Properties predicted by machine learning.

With ML-r2SCAN, we obtain for the neutral oxygen vacancy in AgLaO2 (R-3m) (in the oxygen-rich limit) a defect formation enthalpy ΔHf of 4.40 eV. Calculations on a neutral Pd vacancy in Pd4Cu5 (Immm) (Pd-rich) with ML-r2SCAN yield a defect formation enthalpy ΔHf of 1.39 eV. With ML-r2SCAN, we obtain for the neutral oxygen vacancy in CuSbTeO6 (P-31c) (in the oxygen-rich limit) a defect formation enthalpy ΔHf of 2.03 eV. With ML-r²SCAN+rVV10, we obtain for the neutral sulfur vacancy in ordered ZnTe0.8S0.2 (I-4) (in the sulfur-rich limit) a defect formation enthalpy ΔHf of 3.85 eV. With ML-r2SCAN, we obtain for the neutral oxygen vacancy in Rb3IO5 (Cmcm) (in the oxygen-rich limit) a defect formation enthalpy ΔHf of 1.24 eV. Calculations on the neutral calcium vacancy in Ca3P2 (Cmcm) (in the calcium-rich limit) with ML-r2SCAN yield a defect formation enthalpy ΔHf of 3.75 eV. Calculations on a neutral Al vacancy in AuAl2 (I4/mcm) (Al-rich) with ML-r2SCAN yield a defect formation enthalpy ΔHf of 1.26 eV. With ML-r2SCAN, we obtain for a neutral Ba vacancy in BaCu2P4 (Fddd) (Ba-rich) a defect formation enthalpy ΔHf of 3.76 eV. With ML-r2SCAN, we obtain for a neutral Sr vacancy in SrBe4O7 (Pmn21) (Sr-rich) a defect formation enthalpy ΔHf of 10.44 eV. Calculations on a neutral O vacancy in Eu6Ge4O17 (P2/c) (O-rich) with ML-r2SCAN yield a defect formation enthalpy ΔHf of 2.08 eV. Calculations on the neutral thallium vacancy in Ba3MgTl (Cmcm) (in the thallium-rich limit) with ML-r2SCAN yield a defect formation enthalpy ΔHf of 1.35 eV. Calculations on a neutral Cu vacancy in RaCu4S4 (I4/m) (Cu-rich) with ML-r2SCAN yield a defect formation enthalpy ΔHf of 0.88 eV. Calculations on the neutral fluorine vacancy in Sn2Zn2F9 (Pnma) (in the fluorine-rich limit) with ML-r2SCAN yield a defect formation enthalpy ΔHf of 4.28 eV. Calculations on the neutral indium vacancy in InTe (Fm-3m) (in the indium-rich limit) with ML-r²SCAN+rVV10 yield a defect formation enthalpy ΔHf of 0.22 eV. With ML-r2SCAN, we obtain for the neutral ruthenium vacancy in Ru2Ga3 (I4/mmm) (in the ruthenium-rich limit) a defect formation enthalpy ΔHf of 0.83 eV. With ML-r2SCAN, we obtain for the neutral nitrogen vacancy in MgU2Si3N5 (P-1) (in the nitrogen-rich limit) a defect formation enthalpy ΔHf of 3.35 eV. With ML-r²SCAN+U, we obtain for a neutral In vacancy in In2Mo2O7 (Pnnm) (In-rich) a defect formation enthalpy ΔHf of 2.12 eV. Calculations on the neutral oxygen vacancy in LiBa3Pd2O9 (Cmcm) (in the oxygen-rich limit) with ML-r2SCAN yield a defect formation enthalpy ΔHf of -0.01 eV. With ML-r2SCAN, we obtain for the neutral iridium vacancy in Sc5Ir6In (Immm) (in the iridium-rich limit) a defect formation enthalpy ΔHf of 1.49 eV. Calculations on a neutral Ti vacancy in TiSi (Pnma) (Ti-rich) with ML-r2SCAN yield a defect formation enthalpy ΔHf of 3.47 eV. With ML-r2SCAN, we obtain for a neutral Nb vacancy in NaGeNbO5 (C2/c) (Nb-rich) a defect formation enthalpy ΔHf of 15.37 eV. Calculations on the neutral tellurium vacancy in BaAg4Te3 (Cmcm) (in the tellurium-rich limit) with ML-r2SCAN yield a defect formation enthalpy ΔHf of 1.67 eV. Calculations on the neutral nitrogen vacancy in SrYb3H16N8 (P1) (in the nitrogen-rich limit) with ML-r2SCAN yield a defect formation enthalpy ΔHf of 0.96 eV. Calculations on a neutral Cu vacancy in PmTh2Cu (Cmcm) (Cu-rich) with ML-r2SCAN yield a defect formation enthalpy ΔHf of 0.95 eV. With ML-r²SCAN+rVV10, we obtain for the neutral tungsten vacancy in HfW4Te8 (F-43m) (in the tungsten-rich limit) a defect formation enthalpy ΔHf of 0.78 eV. With ML-r2SCAN, we obtain for a neutral N vacancy in Hf2MgZnAs2N2 (P-4m2) (N-rich) a defect formation enthalpy ΔHf of 4.16 eV. With ML-r2SCAN, we obtain for the neutral tantalum vacancy in Ta15C14 (Ibam) (in the tantalum-rich limit) a defect formation enthalpy ΔHf of 2.48 eV. With ML-r²SCAN+rVV10, we obtain for the neutral scandium vacancy in BiScTe3 (P2/m) (in the scandium-rich limit) a defect formation enthalpy ΔHf of 5.22 eV. Calculations on the neutral scandium vacancy in Sc7Sn2Te2 (Imm2) (in the scandium-rich limit) with ML-r2SCAN yield a defect formation enthalpy ΔHf of 0.97 eV. Calculations on the neutral oxygen vacancy in MgHf3O (Pm-3m) (in the oxygen-rich limit) with ML-r²SCAN+rVV10 yield a defect formation enthalpy ΔHf of 5.98 eV. With ML-r2SCAN, we obtain for the neutral aluminum vacancy in Sr4Dy2NiAl2O11 (C2/m) (in the aluminum-rich limit) a defect formation enthalpy ΔHf of 9.80 eV. With ML-r2SCAN, we obtain for a neutral Li vacancy in LiCaP3O9 (P-1) (Li-rich) a defect formation enthalpy ΔHf of 6.56 eV.